These calculated values have been blurred a little, so none is exact

Cu2O in Pn-3m, complex of a single Mg atom replacing Cu and the H_i defect at nearest-neighbour separation
functional: approximate HSE06
remark: the host may rearrange around Mg_Cu–H_i(0)
binding energy evaluated at mid-gap: 1.19 eV

ferroelectric orthorhombic HfO2, substitutional carbon on the oxygen sublattice paired with magnesium replacing a hafnium atom
functional: approximate HSE06
E(+1/-1) − E_VBM: 3.93 eV

monoclinic ZrO2, nearest-neighbor pair of scandium substituting for zirconium and fluorine replacing an oxygen atom
functional: approximate HSE06
binding energy associated with F_O(+1) + Sc_Zr(-1) → F_O–Sc_Zr(0): 0.97 eV

HfZrO4 in Pc, tantalum on the hafnium site paired with substitutional yttrium on the zirconium sublattice, an ordered alloy
functional: approximate HSE06
remark: some electrons of Ta_Hf–Y_Zr(-4) may be the host's own; some electrons of Ta_Hf–Y_Zr(-5) may be the host's own; Ta_Hf–Y_Zr(-5) may not be converged
transition level for -4/-5 relative to the VBM: 5.04 eV

alpha-quartz SiO2 in P3221, As on the Si sublattice paired with the Ge-on-Si substitution at nearest-neighbour distance
functional: approximate HSE06
binding energy of the neutral pair: 0.38 eV

SiC, Ni_i in the 0 charge state, 3C
functional: approximate HSE06
activation energy for migration (in all three dimensions): 2.23 eV

β-Si3N4, 1NN complex of substitutional O on the N site with one Mg atom in place of a host Si atom
functional: approximate HSE06
remark: the host may rearrange around O_N(0)
E_B (neutral): 5.05 eV

sinoite (Si2N2O), B replacing a Si atom
functional: approximate HSE06
0/-1 level below the conduction band minimum: 5.94 eV

silicon, single Si vacancy and an interstitial H atom on neighbouring sites
functional: approximate HSE06
transition level above valence band (+1/0): -0.11 eV

diamond, Ge_C-P_C complex
functional: approximate HSE06
transition level for +1/0 relative to the VBM: 4.74 eV

Ge-I, As-on-Ge substitution adjacent to Al on the Ge sublattice
functional: approximate HSE06
energy lowering upon pairing, Al_Ge(-1) + As_Ge(+1) → Al_Ge–As_Ge(0): 0.19 eV

AlN, interstitially diffusing Be with charge +2, wurtzite
functional: approximate HSE06
remark: The lowest form's or the saddle's largest moves, in the smaller cell and then in HSE06, add up to over 0.8 Å, so HSE06's value is less sure
activation energy for migration (within the (0 0 1) plane): 0.7 eV

wurtzite GaN in P63mc, F substituting for N as a nearest neighbour of the In-on-Ga substitution
functional: approximate HSE06
+2/0 level relative to the VBM: 2.06 eV

zinc-blende GaAs in F-43m, Ga in place of one As atom paired with Te at an As site
functional: approximate HSE06
pair binding energy for a Fermi level at mid-gap: 0.78 eV

rutile GeO2, antimony in place of one germanium atom next to a Sb_Ge substitution
functional: approximate HSE06
binding energy with the Fermi level at the valence band's top: -0.64 eV

β-Ga2O3, Zr at a site normally held by Ga and substitutional Zr on the Ga site side by side
functional: approximate HSE06
binding energy (positive if they attract) (Fermi level at the host's own trapped hole's level): -0.41 eV

BN in F-43m, Ga on B moving with a neighbouring V_B, q = -3, zinc-blende
functional: approximate r2SCAN
migration barrier (in all three dimensions): 3.35 eV

rock-salt MgO, 1NN complex of a single Sc atom replacing Mg with the O monovacancy
functional: approximate HSE06
complex binding energy for total charge +1: -0.34 eV

A-type La2O3, N on O's site next to Si on La's site
functional: approximate HSE06
Fermi-level-dependent binding energy at the conduction band's bottom: 0.68 eV

sapphire (Al2O3), Si occupying one Al site adjacent to the Zr-on-Al substitution
functional: approximate HSE06
binding energy (positive if they attract) (Si_Al(-1) + Zr_Al(-1) → Si_Al–Zr_Al(-2)): 1.2 eV

GaSb in F-43m, vacancy-mediated zinc diffusion, zinc-blende, on Ga's site, paired with a vacancy of Ga, charge -4
functional: approximate r2SCAN
remark: The guest and the vacancy have formal charges of one sign, so they may repel, and be kept together only by the definition
hopping barrier for long-range diffusion (in all three dimensions): 2.07 eV

tetragonal SrTiO3 in I4/mcm, Al substituting for Ti adjacent to the Mg-on-Ti substitution
functional: approximate HSE06
remark: sensitive to the host's soft mode; the perfect host can distort, which the reference lacks; the host may rearrange around Al_Ti–Mg_Ti(0)
0/-1 charge-state transition energy above the VBM: -0.04 eV

wurtzite BeO, Be vacancy paired with the O vacancy
functional: approximate HSE06
binding energy (positive if they attract) (v_Be(0) + v_O(+2) → v_Be–v_O(+2)): 1.74 eV

rhombohedral LaAlO3, N on the O sublattice with substitutional Hf on the Al site as its nearest neighbour
functional: approximate HSE06
association energy for Hf_Al(+1) + N_O(+1) → Hf_Al–N_O(+2): 0.18 eV

zinc-blende CdTe, Ag on Cd's site next to a vacancy of Cd
functional: approximate HSE06
remark: Ag_Cd–v_Cd(-3) is lower with its parts further apart; Ag_Cd–v_Cd can rearrange into a lower defect
charge transition level (-2/-3) below the conduction band minimum: 0.38 eV

hafnon, HfSiO4, B on the Si sublattice next to the O vacancy
functional: approximate HSE06
binding energy (positive if they attract) (B_Si(-1) + v_O(+1) → B_Si–v_O(0)): 1.69 eV

TaN, Si on Ta moving with a neighbouring V_Ta, WC-type
functional: approximate r2SCAN
migration barrier (within the (0 0 1) plane): 3.89 eV

SiGe, ordered as zinc blende (the real alloy is random), nearest-neighbor pair of a missing Si atom and a C atom occupying a Si site
functional: approximate HSE06
remark: C_Si–v_Si can rearrange into a lower defect; C_Si(0) can rearrange into a lower defect
complex binding energy, C_Si(0) + v_Si(-1) → C_Si–v_Si(-1): 0.27 eV

bixbyite Y2O3, Y vacancy
functional: approximate HSE06
remark: the host may rearrange around v_Y(+1)
transition level below conduction band (+1/0): 4.52 eV

CaF2 in Fm-3m, Ca-site Sc with an adjacent Ca vacancy with charge -1, fluorite-type
functional: approximate HSE06
migration enthalpy (in all three dimensions): 2.06 eV

bulk 2H-MoS2, one Cl atom in place of a host S atom and Cl occupying one S site on neighbouring sites
functional: approximate HSE06
binding energy (positive if they attract) (Cl_S(0) + Cl_S(+1) → Cl_S–Cl_S(+1)): 0.46 eV